Machine-learning estimates, not calculations

Sc(0001) on wurtzite-structured ZnO(101̄0); ML-r²SCAN+rVV10 (remark: this method failed a lab check: a work of adhesion's change between two substrates); interface separation energy: 2.68 J/m^2
Mo₂C(010) (Pbcn) on a NiS(022̄1) (R3m) substrate; ML-r²SCAN+rVV10; work of separation per unit area: 3.18 J/m^2
Ga(010) on MnP-structured PtSi(011); ML-r²SCAN+rVV10 (remark: this method has passed no lab check, and failed one on pairs that react); interface separation energy: 2.09 J/m^2
HfH₂(101) (I4/mmm) on a NbC(100) (Fm3̄m) substrate; ML-r²SCAN+rVV10; work of separation per unit area: 2.1 J/m^2
YbHg(111) (Pm3̄m) on a CaSb₂O₆(112̄0) (P3̄1m) substrate; ML-r²SCAN+rVV10 (remark: this method failed a lab check: work of separation); work of separation per unit area: 2.76 J/m^2
Al3Sc(111) on LiGaO2(010) (β-NaFeO2 structure); ML-r²SCAN+rVV10 (remark: this method failed a lab check: a work of adhesion's change between two substrates); interface separation energy: 1.78 J/m^2
Co₂MnSn(100) (Fm3̄m) on a LaS(100) (Fm3̄m) substrate; ML-r²SCAN+rVV10; work of separation per unit area: 2.5 J/m^2
Rh(111) on andalusite-structured Al₂SiO₅(101); ML-r²SCAN+rVV10 (remark: this method failed a lab check: a work of adhesion's change between two substrates); interface separation energy: 1 J/m^2
Fd-3m Si(100) on Cmcm NaAlF4(010); ML-r²SCAN+rVV10; work of separation per unit area: 0.19 J/m^2
AgIn₅Se₈(001) (P4̄2m) on a CdGeAs₂(100) (I4̄2d) substrate; ML-r²SCAN+rVV10; work of separation per unit area: 0.5 J/m^2
I4/m Ti5Te4(110) on R-3m Bi2Te2Se(0001); ML-r²SCAN+rVV10 (remark: this method failed a lab check: work of separation); work of separation per unit area: 0.37 J/m^2
CuZn(110) on TaN-terminated TaN(112̄1) (ε-TaN type); ML-r²SCAN+rVV10 (remark: this method has passed no lab check, and failed one on pairs that react); interface separation energy: 2.47 J/m^2
Pnma Co2Si(100) on P4/nmm LiOH(001); ML-r²SCAN+rVV10 (remark: this method failed a lab check: work of separation); work of separation per unit area: 0.9 J/m^2
Pm-3m HfRu(110) on P-3m1 Co2AlSi2(11-20); ML-r²SCAN+rVV10; work of separation per unit area: 4.3 J/m^2
PdSi(101) (Pnma) on an AlF₃(101̄1) (R3̄c) substrate; ML-r²SCAN+rVV10 (remark: this method failed a lab check: work of separation); work of separation per unit area: 0.39 J/m^2
MoP(101̄1) (P6̄m2) on a GaO₂H(100) (Pnma) substrate; ML-r²SCAN+rVV10 (remark: this method failed a lab check: work of separation); work of separation per unit area: 0.92 J/m^2
P63/mmc Zn(0001) on Im-3m Na(100); ML-r²SCAN+rVV10; work of separation per unit area: 0.84 J/m^2
CoF₂(100) (P4₂/mnm) on a LaFeO₃(100) (Pnma) substrate; ML-r²SCAN+rVV10; work of separation per unit area: 1.68 J/m^2
Zr₂InN(0001) (P6₃/mmc) on a TlI(111) (Cmcm) substrate; ML-r²SCAN+rVV10 (remark: this method failed a lab check: work of separation); work of separation per unit area: 1.31 J/m^2
Pd(100) (Fm3̄m) on a TaSi₂(0001) (P6₄22) substrate; ML-r²SCAN+rVV10; work of separation per unit area: 4.66 J/m^2
C2/m Zn2V2O7(110) on P41212 TeO2(110); ML-r²SCAN+rVV10; work of separation per unit area: 0.72 J/m^2
P63/mmc Cr2AlC(0001) on P3121 GaPO4(10-10); ML-r²SCAN+rVV10 (remark: this method failed a lab check: work of separation); work of separation per unit area: 1.42 J/m^2
PbI₂(0001) (P6₃mc) [4H polytype] on a K₂PdCl₄(100) (P4/mmm) substrate; ML-r²SCAN+rVV10; work of separation per unit area: 0.13 J/m^2
Pm-3m Ba3SnO(110) on P21/m ZrTe3(10-1); ML-r²SCAN+rVV10; work of separation per unit area: 1.12 J/m^2